Estimated by a model fitted to DFT

At the surrogate r2SCAN+rVV10 level, Ta (110) on orthorhombic perovskite-structured NaTaO₃ (001) (remark: this method failed a lab check: a work of adhesion's change between two substrates) shows a work of separation of 2 J/m².

At the surrogate r2SCAN+rVV10 level, a film of hexagonal Co (101̄0) on trigonal Ag₂F (101̄0) shows a work of separation of 1.87 J/m².

According to surrogate r2SCAN+rVV10, a film of rhombohedral Ti₈C₅ (0001) on hexagonal Mg (101̄0) has a work of separation of 3.01 J/m².

At the surrogate r2SCAN+rVV10 level, a film of cubic HoMg (100) on cubic ZnAl₂O₄ (100) (remark: this method failed a lab check: work of separation) shows a work of separation of 3.87 J/m².

According to surrogate r2SCAN+rVV10, a film of monoclinic Pd₇Se₂ (001) on hexagonal Hf₅Al₃N (101̄0) has a work of separation of 3.94 J/m².

According to surrogate r2SCAN+rVV10, a film of hexagonal Mg (101̄1) on hexagonal Lu (101̄0) has a work of separation of 2.01 J/m².

At the surrogate r2SCAN+rVV10 level, a film of tetragonal NbAs (001) on rhombohedral ZnCO₃ (101̄4) (remark: this method failed a lab check: work of separation) shows a work of separation of 1.68 J/m².

At the surrogate r2SCAN+rVV10 level, a film of cubic NiAl (110) on cubic PrMg (100) shows a work of separation of 2.36 J/m².

According to surrogate r2SCAN+rVV10, a film of cubic VTc (111) on cubic SrF₂ (111) (remark: this method failed a lab check: work of separation) has a work of separation of 1.73 J/m².

According to surrogate r2SCAN+rVV10, a film of tetragonal In (101) on monoclinic ZrTe₃ (001) has a work of separation of 0.62 J/m².

At the surrogate r2SCAN+rVV10 level, Ni (111) on wolframite-structured MgWO₄ (010) (remark: this method failed a lab check: a work of adhesion's change between two substrates) shows a work of separation of 0.89 J/m².

At the surrogate r2SCAN+rVV10 level, a film of orthorhombic BiTi₈O₇ (010) on orthorhombic KO (111) (remark: this method failed a lab check: work of separation) shows a work of separation of 0.5 J/m².

At the surrogate r2SCAN+rVV10 level, a film of orthorhombic Cu₂GeTe₃ (101) on hexagonal PbI₂ (0001) [4H polytype] (remark: this method failed a lab check: work of separation) shows a work of separation of 0.22 J/m².

According to surrogate r2SCAN+rVV10, Cr (110) on litharge-structured PbO (001) (remark: this method failed a lab check: a work of adhesion's change between two substrates) has a work of separation of 0.82 J/m².

According to surrogate r2SCAN+rVV10, a film of orthorhombic GdGaO₃ (100) on rhombohedral InF₃ (101̄4) has a work of separation of 2.82 J/m².

At the surrogate r2SCAN+rVV10 level, a film of cubic BeSe (110) on rhombohedral MgTiO₃ (101̄4) shows a work of separation of 1.31 J/m².

At the surrogate r2SCAN+rVV10 level, Sr(001) on CeO2(111) (fluorite structure) (remark: this method failed a lab check: a work of adhesion's change between two substrates) shows a work of separation of 1.76 J/m².

At the surrogate r2SCAN+rVV10 level, a film of tetragonal Cr₅B₃ (101) on cubic MgAu (110) shows a work of separation of 2.81 J/m².

According to surrogate r2SCAN+rVV10, a film of hexagonal YGa₂ (112̄0) on cubic PdGa (100) has a work of separation of 2.29 J/m².

At the surrogate r2SCAN+rVV10 level, a film of hexagonal Hf₅Si₃ (101̄0) on hexagonal Ti (101̄1) shows a work of separation of 4.07 J/m².

According to surrogate r2SCAN+rVV10, a film of tetragonal ZrS (001) on cubic Si (100) (remark: this method failed a lab check: work of separation) has a work of separation of 0.91 J/m².

At the surrogate r2SCAN+rVV10 level, P-6m2 MoP(10-10) on Cmcm CaPtO3(011) (remark: this method failed a lab check: work of separation) shows a work of separation of 2.37 J/m².

At the surrogate r2SCAN+rVV10 level, a film of orthorhombic SrHfO₃ (010) on cubic ZnCr₂O₄ (100) shows a work of separation of 2.26 J/m².

At the surrogate r2SCAN+rVV10 level, a film of orthorhombic Nb₅B₆ (010) on hexagonal PdTe (101̄0) shows a work of separation of 3.2 J/m².